Surrogate-model predictions

According to ML-r2SCAN+rVV10, V$_3$Si(100) on a ScB$_2$(10-11) substrate has a work of separation of 4.32 J/m².
According to ML-r2SCAN+rVV10, Sr$_2$GeSe$_4$(100) on a CuGaS$_2$(110) substrate has a work of separation of 0.71 J/m².
At the ML-r2SCAN+rVV10 level, ScRh$_3$(100) on a SrHCl(001) substrate (remark: this method failed a lab check: work of separation) shows a work of separation of 0.83 J/m².
At the ML-r2SCAN+rVV10 level, P4/mmm NbIr(101) on Pmmn RuB2(001) shows a work of separation of 5.08 J/m².
According to ML-r2SCAN+rVV10, BaCl$_2$(100) on a Ba$_2$ZnAs$_2$(010) substrate has a work of separation of 0.44 J/m².
According to ML-r2SCAN+rVV10, P42/mnm MgF2(100) on P63/mmc AgAlO2(10-10) has a work of separation of 0.43 J/m².
According to ML-r2SCAN+rVV10, Pt(100) on a LaMg$_2$(100) substrate has a work of separation of 4.48 J/m².
At the ML-r2SCAN+rVV10 level, a RuAl(110) coating on C49-type ZrSi$_2$(001) (remark: this method has passed no lab check, and failed one on pairs that react) shows a work of separation of 3.72 J/m².
At the ML-r2SCAN+rVV10 level, Pt(100) on a Ni$_3$Se$_2$(10-11) substrate shows a work of separation of 2.51 J/m².
At the ML-r2SCAN+rVV10 level, an AgMg(110) coating on SiO$_2$(110) (rutile type) (remark: this method failed a lab check: a work of adhesion's change between two substrates) shows a work of separation of 0.97 J/m².
According to ML-r2SCAN+rVV10, IrGe(011) on a TiAl(001) substrate has a work of separation of 4.23 J/m².
At the ML-r2SCAN+rVV10 level, R-3m CuFeO2(01-12) on P-4m2 InGaAs2(100) [zincblende (110)] shows a work of separation of 0.65 J/m².
According to ML-r2SCAN+rVV10, TiO$_2$(112) [I4$_1$/amd] on a NaTmS$_2$(10-14) substrate has a work of separation of 0.86 J/m².
According to ML-r2SCAN+rVV10, Au(110) on a Hf$_5$Al$_3$N(10-10) substrate has a work of separation of 3.62 J/m².
According to ML-r2SCAN+rVV10, R-3m Sb(0001) on F-43m ZnTe(111)B (remark: this method failed a lab check: work of separation) has a work of separation of 0.37 J/m².
According to ML-r2SCAN+rVV10, cubic GaN(110) on a Ta$_2$O$_5$(110) substrate has a work of separation of 1.37 J/m².
According to ML-r2SCAN+rVV10, P4/mmm FePd(001) on F-43m GaAs(111)B (remark: this method failed a lab check: work of separation) has a work of separation of 2.61 J/m².
At the ML-r2SCAN+rVV10 level, a Pd(111) coating on Sn-terminated 211 MAX-type Ti$_2$SnC(0001) (remark: this method has passed no lab check, and failed one on pairs that react) shows a work of separation of 3.66 J/m².
According to ML-r2SCAN+rVV10, IrO$_2$(110) on an InTe(110) substrate has a work of separation of 1.81 J/m².
According to ML-r2SCAN+rVV10, rhombohedral CuAlO$_2$(01-12) on a TiPtGe(100) substrate has a work of separation of 1.52 J/m².
At the ML-r2SCAN+rVV10 level, Ta$_4$AlC$_3$(0001) on a Ta$_2$AlC(0001) substrate shows a work of separation of 6.6 J/m².
According to ML-r2SCAN+rVV10, BeO(10-10) on a monoclinic BiVO$_4$(11-1) substrate has a work of separation of 0.75 J/m².
According to ML-r2SCAN+rVV10, VN(100) on a BaO(100) substrate (remark: this method failed a lab check: work of separation) has a work of separation of 0.85 J/m².
According to ML-r2SCAN+rVV10, an Os(0001) coating on TiAl-terminated antiperovskite-type Ti$_3$AlC(001) (remark: this method has passed no lab check, and failed one on pairs that react) has a work of separation of 4.48 J/m².
At the ML-r2SCAN+rVV10 level, ScNiSb(100) on a BaSnO$_3$(100) substrate shows a work of separation of 2.19 J/m².
According to ML-r2SCAN+rVV10, ZrTe(11-20) on a tetragonal YSi$_2$(001) substrate has a work of separation of 1.48 J/m².
At the ML-r2SCAN+rVV10 level, ScPd$_3$(100) on a Ni$_2$In$_3$(10-10) substrate shows a work of separation of 2.79 J/m².
According to ML-r2SCAN+rVV10, MnAs(10-10) on a Tm$_2$O$_2$S(01-11) substrate (remark: this method failed a lab check: work of separation) has a work of separation of 0.91 J/m².
At the ML-r2SCAN+rVV10 level, YNi$_2$(111) on an Y$_5$Si$_3$(0001) substrate shows a work of separation of 3.21 J/m².
At the ML-r2SCAN+rVV10 level, TbMg(100) on a MoC(10-10) substrate shows a work of separation of 3.94 J/m².
At the ML-r2SCAN+rVV10 level, AuBr(001) on a ZnTe(110) substrate shows a work of separation of 0.19 J/m².
According to ML-r2SCAN+rVV10, P63/mmc PtSn(10-10) on P-3m1 CaMg2Bi2(0001) (remark: this method failed a lab check: work of separation) has a work of separation of 1.45 J/m².